Surrogate-model predictions

With ML-estimated HSE06, we obtain for a substitutional nitrogen impurity at the oxygen site complexed with the iron interstitial in bixbyite diindium trioxide [Ia-3] (remark: shallow levels aren't counted) an E(5+/4+) - E<sub>VBM</sub> of 0.52 eV.

With ML-predicted HSE06, we obtain for Li on Mo's site next to interstitial O in 2H-MoS2 [P63/mmc] an E<sub>b</sub> (positive if bound) for Li<sub>Mo</sub><sup>0</sup> + O<sub>i</sub><sup>0</sup> -> (Li<sub>Mo</sub>–O<sub>i</sub>)<sup>0</sup> of 1.02 eV.

With estimated r2SCAN, we obtain for interstitial vanadium diffusion in α-quartz silicon(IV) oxide [P3<sub>2</sub>21] (q = 0) a migration barrier of 0.84 eV.

Calculations on a substitutional tungsten impurity at the hafnium site complexed with the lithium interstitial in HfZrO<sub>4</sub> (hafnium zirconate) [Pc] (modeled as an ordered alloy) with ML-predicted HSE06 (remark: shallow levels aren't counted) yield an E(-/2-) - E<sub>VBM</sub> of 4.71 eV.